Surrogate-model predictions

Formula  Theory  Remark  Work of separation W_sep [J m⁻²]
cubic PbTe(111) covered by tetragonal Bi2O2Te(103)  ML-estimated r2SCAN+rVV10  -  0.37
P4/mmm TiAl(110) on Pm-3m NdHg(100)  ML-estimated r2SCAN+rVV10  -  2.34
hexagonal V2AlC(0001) covered by monoclinic HfTe3(001)  ML-estimated r2SCAN+rVV10  -  2.15
cubic PrMg(111) covered by hexagonal Ru(10-11)  ML-estimated r2SCAN+rVV10  -  3.69
Fm-3m KBr(110) on Pnma MoO3(100)  ML-estimated r2SCAN+rVV10  -  0.2
cubic GaAs(110) covered by hexagonal TaB2(0001)  ML-estimated r2SCAN+rVV10  this method failed a lab check: work of separation  2.85
orthorhombic NiSi(001) covered by hexagonal LiPd(10-11)  ML-estimated r2SCAN+rVV10  -  2.85
Pnma CaH2(001) on Immm Na2PtO2(011)  ML-estimated r2SCAN+rVV10  -  0.56
trigonal Ag2BaS2(0001) covered by rhombohedral Ni3C(01-12)  ML-estimated r2SCAN+rVV10  this method failed a lab check: work of separation  2.13
rhombohedral PdCoO2(0001) covered by cubic ScAl3(100)  ML-estimated r2SCAN+rVV10  -  5.54
interface between Ag(001) and LaGaO3(100)  ML-estimated r2SCAN+rVV10  this method failed a lab check: a work of adhesion's change between two substrates  0.92
trigonal CaZn2P2(0001) covered by hexagonal Ni3N(0001)  ML-estimated r2SCAN+rVV10  this method failed a lab check: work of separation  2.39
hexagonal BaAg5(11-21) covered by cubic LaBi(100)  ML-estimated r2SCAN+rVV10  -  1.11
cubic YZn(100) covered by cubic ZrIr3(100)  ML-estimated r2SCAN+rVV10  -  4.76
rhombohedral IrF3(10-11) covered by tetragonal W5Si3(100)  ML-estimated r2SCAN+rVV10  this method failed a lab check: work of separation  3.34
trigonal Ba5Ta4O15(0001) covered by trigonal V6C5(0001)  ML-estimated r2SCAN+rVV10  this method failed a lab check: work of separation  0.46
tetragonal Ca4As2O(001) covered by cubic Sc3InN(100)  ML-estimated r2SCAN+rVV10  this method failed a lab check: work of separation  1.58
tetragonal Gd2BiO2(101) covered by hexagonal Os(0001)  ML-estimated r2SCAN+rVV10  -  2.17
Fm-3m CaF2(110) on Pnma CaTiO3(100)  ML-estimated r2SCAN+rVV10  -  0.98
TaN(10-10) (P-62m) covered by tetragonal TaO2(101)  ML-estimated r2SCAN+rVV10  -  3.96
tetragonal MnF2(110) covered by cubic GaP(110)  ML-estimated r2SCAN+rVV10  -  0.67
Fm-3m Pd(111) on Im-3m Ir3Ge7(110)  ML-estimated r2SCAN+rVV10  -  3.51
orthorhombic ZnO2H2(010) covered by rhombohedral Y2C(0001)  ML-estimated r2SCAN+rVV10  this method failed a lab check: work of separation  2.37
cubic V(100) covered by tetragonal CoPt(001)  ML-estimated r2SCAN+rVV10  -  4.8
P63/mmc Ti3AlC2(0001) on Pm-3m ThTe(110)  ML-estimated r2SCAN+rVV10  -  2.62
tetragonal Bi2O2Te(101) covered by tetragonal Cu2CdSnTe4(101)  ML-estimated r2SCAN+rVV10  -  0.47
monoclinic BiScO3(010) covered by cubic ZnAl2O4(110)  ML-estimated r2SCAN+rVV10  -  2.23
P4/mbm V3B2(100) on R-3m SrCN2(11-20)  ML-estimated r2SCAN+rVV10  this method failed a lab check: work of separation  1.63
interface between Ca(001) and WSi2(001)  ML-estimated r2SCAN+rVV10  this method has passed no lab check, and failed one on pairs that react  2.63
interface between Ru(0001) and VC(110)  ML-estimated r2SCAN+rVV10  this method has passed no lab check, and failed one on pairs that react  5.34
hexagonal Li3P(0001) covered by HfO2(010) (Pbca)  ML-estimated r2SCAN+rVV10  -  1
P4/mmm FePt(001) on Pm-3m TiTc(100)  ML-estimated r2SCAN+rVV10  -  4.99